| Formula | Space group | Case | Functional | Remark | Result |
|---|---|---|---|---|---|
| CsCuAu (01-11) | P3m1 | - | ML-DFT (r2SCAN) | - | workfunction 2.3 eV |
| Si0.4375Ge0.5625/In0.75Al0.25P on GaSb(001) | - | - | ML-HSE06 with spin–orbit coupling | this method failed a lab check | conduction band offset of In0.75Al0.25P with respect to Si0.4375Ge0.5625 0.6 eV |
| CuMoO3F2 (011) | P21/m | - | ML-r2SCAN+U | - | specific surface energy 0.4 J/m^2 |
| W5Pt4 | P63/mcm | - | ML-DFT (r2SCAN) | - | Drude plasma energy ħΩ_p 3.8 eV |
| A15 W | - | dilute Rh impurity | ML-DFT (r2SCAN) | - | dissolution energy from the elemental solute 0.0 eV |
| Sc2Cu3Ge5 | Cmc21 | - | ML-DFT (r2SCAN) | - | Drude plasma energy ħΩ_p 3.4 eV |
| LuTaN2 | P63/mmc | - | ML-hybrid DFT (HSE06) | - | estimated E_gap 0.2 eV |
| NbRuB3 (131) | Cmcm | - | ML-RPBE | - | DFT-RPBE adsorption energy E_ads of C 2.2 eV |
| Ga2Te5 | Pnnm | - | ML-r2SCAN+rVV10 | - | hole effective mass 0.5 mₑ |
| BaZr0.5Ti0.5O3/K0.5Na0.5Ta0.75Nb0.25O3 on AgTaO3(001) | - | - | an ML model of a dielectric-dependent hybrid with spin–orbit coupling | this method failed a lab check | valence band offset of BaZr0.5Ti0.5O3 with respect to K0.5Na0.5Ta0.75Nb0.25O3 0.1 eV |
| K3Rb3Y2F12 | Fmmm | at 300 K | ML-DFT (r2SCAN) | - | lattice thermal conductivity κ_l in the absence of isotopic disorder 0.9 W m⁻¹ K⁻¹ |
| CuSc2TeO6 | P-1 | - | ML-r2SCAN+rVV10 | - | m_e* 4 mₑ |